Surrogate-model predictions

R-3m KNdS2(0001) on R-3c Fe2O3(0001) by surrogate r2SCAN+rVV10 → work of separation 0.82 J/m²
Fe3Si (100) deposited on CaCN2 (01-12) by surrogate r2SCAN+rVV10 (remark: this method failed a lab check: work of separation) → work of separation 1.14 J/m²
LuRh2 (111) deposited on BeO (10-10) by surrogate r2SCAN+rVV10 (remark: this method failed a lab check: work of separation) → work of separation 1.84 J/m²
HfH2 (101) deposited on Si3Ge (210) [diamond structure (310)] by surrogate r2SCAN+rVV10 (remark: this method failed a lab check: work of separation) → work of separation 2.06 J/m²